Machine-learning estimates, not calculations

According to ML-r2SCAN+rVV10, a V₃S(100) [I4̄2m]/V₂B₃(010) [Cmcm] stack has a work of separation of 4.6 J/m².

At the ML-r2SCAN+rVV10 level, I4/mmm Gd2BiO2(001) on Fm-3m K2O(111) (remark: this method failed a lab check: work of separation) shows a work of separation of 2 J/m².

According to ML-r2SCAN+rVV10, an YNi₂(111) [Fd3̄m]/AuSn(0001) [P6₃/mmc] stack has a work of separation of 3.5 J/m².

At the ML-r2SCAN+rVV10 level, Pnma PdSi(111) on Pnma Pt2Ge3(100) shows a work of separation of 2.8 J/m².

According to ML-r2SCAN+rVV10, a ScSi(001) [Cmcm]/AlN(112̄0) [P6₃mc] stack (remark: this method failed a lab check: work of separation) has a work of separation of 2.1 J/m².

At the ML-r2SCAN+rVV10 level, a CsAu(100) [Pm3̄m]/NaBr(110) [Fm3̄m] stack shows a work of separation of 0.4 J/m².

At the ML-r2SCAN+rVV10 level, a Fe₂B(101) [I4/mcm]/SiO₂(001) [P4₁2₁2] stack (remark: this method failed a lab check: work of separation) shows a work of separation of 1.8 J/m².

At the ML-r2SCAN+rVV10 level, a TiSi₂(111) [Fddd]/TmTl(100) [Pm3̄m] stack shows a work of separation of 2.9 J/m².